# Values estimated by a neural network for real and hypothetical materials (not simulated directly)

| Crystal | Space group | System | Theory | Remark | Result |
|---|---|---|---|---|---|
| Ca<sub>2</sub>MnNbO<sub>6</sub> | I-4 | - | ML-r2SCAN+U | - | estimated band-gap energy 0.9 eV |
| AgInW2O8 | P2/c | Sn on In's site, in the growth that favours it most | ML-r2SCAN with HSE06 band edges | further charges may be stable | E<sub>form</sub> (E<sub>F</sub> at midgap) 0.7 eV |
| Ge<sub>0.35</sub>S<sub>0.32</sub>Ga<sub>0.28</sub>Se<sub>0.05</sub> glass | - | - | ML-r2SCAN+D3 | a learned potential made the glass | estimated E<sub>g</sub> excluding tail states 1.6 eV |
| Ru(0001) on andalusite-type Al<sub>2</sub>SiO<sub>5</sub>(001) | - | - | ML-r2SCAN+rVV10 with HSE06 band edges | - | E<sub>c</sub> − E<sub>F</sub> at the interface 3.7 eV |
| RuO<sub>2</sub>(100) (P4<sub>2</sub>/mnm)/Te(10-10) (P3<sub>1</sub>21) interface | - | - | ML-r2SCAN+rVV10 with HSE06 band edges | this method failed a lab check | E<sub>c</sub> − E<sub>F</sub> at the interface 0.4 eV |
| Y<sub>10</sub>In<sub>12</sub>Ag<sub>5</sub>Au<sub>18</sub> | Pm | (010) face | ML-DFT (r2SCAN) | - | specific surface energy 1.1 J/m² |
| Sr<sub>2</sub>Si | Pnma | - | ML-r2SCAN, quasi-harmonic to first order | - | mean linear thermal expansion coefficient at 300 K from r2SCAN 14 ×10⁻⁶ K⁻¹ |
| ScNb<sub>3</sub>O<sub>6</sub> | Pbcm | interstitial H (H<sub>i</sub>) | ML-hybrid DFT (HSE06) | further charges may be stable | trap level E<sub>t</sub> − E<sub>v</sub> (+1/0) 1.1 eV |
| P4/nmm PbClF(001) on P3221 SiO2(01-11) | - | - | ML-r2SCAN+rVV10 with HSE06 band edges | - | band offset VBM(film) − VBM(substrate) 1.3 eV |
| PuSBr<sub>2</sub> | P6<sub>3</sub>/mmc | - | ML-r2SCAN+rVV10 | - | isotropic average of the lattice thermal conductivity tensor at 300 K without isotopic disorder (phonon Boltzmann equation, r2SCAN meta-GGA) 2.4 W/(m K) |
| interface between PdGa<sub>5</sub> and BeTe(001) | - | - | ML-DFT (r2SCAN) | - | γ<sub>int</sub> 0.4 J/m² |
| LiTb<sub>16</sub>Al<sub>3</sub>P<sub>3</sub>Pd | P-6m2 | - | ML-DFT (r2SCAN) | 4f levels left out | estimated band-gap energy 0.0 eV |
| GdSn15Te31I | P1 | - | ML-r2SCAN+rVV10 | - | B<sub>0</sub> 19 GPa |
| Fe(SnH<sub>3</sub>)<sub>2</sub>C<sub>2</sub>O<sub>4</sub> | C2/c | - | ML-r2SCAN+U+rVV10 | - | B<sub>0</sub> 20 GPa |
| Y<sub>4</sub>GaS<sub>3</sub> | Pm-3m | (110) face | ML-DFT (r2SCAN) | - | adsorption energy of CH<sub>3</sub> calculated with the r²SCAN functional 0.2 eV |
| amorphous Y83Co9Ti8 oxide | - | - | ML-r2SCAN+rVV10 | a learned potential made the glass | density 5.1 g/cc |
| monoclinic MnGeO<sub>3</sub> | - | - | ML-hybrid DFT (HSE06) | - | high-frequency dielectric constant 3.5 |
| Y0.5Bi0.5GaO3/KTa0.25Sb0.75O3 on KTa0.5Sb0.5O3(001) | - | - | an ML model of a dielectric-dependent hybrid + spin-orbit coupling | this method failed a lab check | band offset VBM(first layer) − VBM(second layer) 1.4 eV |
| Na<sub>6</sub>V<sub>4</sub>Cr<sub>3</sub>SiSe<sub>13</sub> | P2<sub>1</sub>3 | - | ML-GW (G₀W₀@r2SCAN) | - | estimated band-gap energy 1.2 eV |
| Cu(001) on BP(110) (zinc blende structure) | - | - | ML-r2SCAN+rVV10 with HSE06 band edges | - | E<sub>c</sub> − E<sub>F</sub> at the interface 1.3 eV |
| Cu<sub>8</sub>Ge<sub>3</sub> | R-3c | Cu–Ge exchange defect, charge: 0 | ML-DFT (r2SCAN) | - | formation energy of a pair of neighbouring anti-site defects 0.5 eV |
| Mg<sub>2</sub>PtIrO<sub>6</sub> | P4/mmm | - | ML-DFT (r2SCAN) | - | estimated band-gap energy 0.0 eV |
| Sr2MnRhO6 | I4/m | Sr and Mn on each other's sites, charge: 0 | ML-r2SCAN+U | - | formation energy of a pair of neighbouring anti-site defects 4.3 eV |
| HfZrSnPd<sub>3</sub>O<sub>12</sub> | P2/m | - | ML-DFT (r2SCAN) | - | estimated band-gap energy 1.0 eV |